## monolayer SnS on Ta2Se
ML-r²SCAN+rVV10 results
unrelaxed work of separation: 0.34 J/m²

## PtTe2 monolayer/PdBi2 interface
ML-r²SCAN+rVV10 results
unrelaxed work of separation: 0.46 J/m²

## α-In2Se3 monolayer (octahedral In down)/Ir (100) interface
ML-r²SCAN+rVV10 results
unrelaxed work of separation: 3.50 J/m²

## ZrS3 monolayer/ZrTe2 interface
ML-r²SCAN+rVV10 results
unrelaxed work of separation: 0.27 J/m²

## monolayer MoSe2 on Zn(10-10)
ML-r²SCAN+rVV10 results
unrelaxed work of separation: 0.43 J/m²

## SnO monolayer/NiSi2 (110) interface
ML-r²SCAN+rVV10 results
unrelaxed work of separation: 0.92 J/m²

## α-In2Se3 monolayer (tetrahedral In down)/Rh (111) interface
ML-r²SCAN+rVV10 results
unrelaxed work of separation: 1.24 J/m²

## BiOBr monolayer/Cd (10-10) interface
ML-r²SCAN+rVV10 results
unrelaxed work of separation: 0.28 J/m²

## GeS monolayer/Td-WTe2 interface
ML-r²SCAN+rVV10 results
unrelaxed work of separation: 0.30 J/m²

## monolayer BiOI on Hf(10-10)
ML-r²SCAN+rVV10 results
unrelaxed work of separation: 1.11 J/m²

## MoSi2N4 monolayer/NbS2 interface
ML-r²SCAN+rVV10 results
unrelaxed work of separation: 0.32 J/m²

## TiS3 monolayer/1T-TaSe2 interface
ML-r²SCAN+rVV10 results
unrelaxed work of separation: 0.30 J/m²

## monolayer PdSe2 on NbC(100)
ML-r²SCAN+rVV10 results
unrelaxed work of separation: 1.24 J/m²

## WS2 monolayer/Cr (110) interface
ML-r²SCAN+rVV10 results
unrelaxed work of separation: 1.73 J/m²

## Sb2Te3 monolayer/Td-MoTe2 interface
ML-r²SCAN+rVV10 results
unrelaxed work of separation: 0.27 J/m²

## ZrSe2 monolayer/Ni (111) interface
ML-r²SCAN+rVV10 results
unrelaxed work of separation: 1.33 J/m²

## α-In2Se3 monolayer (tetrahedral In down)/graphite interface
ML-r²SCAN+rVV10 results
unrelaxed work of separation: 0.27 J/m²

## PtSe2 monolayer/Al (111) interface
ML-r²SCAN+rVV10 results
unrelaxed work of separation: 0.68 J/m²

## h-BN monolayer/Bi (01-12) interface
ML-r²SCAN+rVV10 results
unrelaxed work of separation: 0.27 J/m²

## h-BN monolayer/Ta (110) interface
ML-r²SCAN+rVV10 results
unrelaxed work of separation: 0.32 J/m²

## SnS2 monolayer/TaN (110) interface
ML-r²SCAN+rVV10 results
unrelaxed work of separation: 6.62 J/m²

## SnS2 monolayer/Re (0001) interface
ML-r²SCAN+rVV10 results
unrelaxed work of separation: 6.51 J/m²

## ZrSe2 monolayer/Ti (10-10) interface
ML-r²SCAN+rVV10 results
unrelaxed work of separation: 2.88 J/m²

## InSe monolayer/PdTe2 interface
ML-r²SCAN+rVV10 results
unrelaxed work of separation: 0.28 J/m²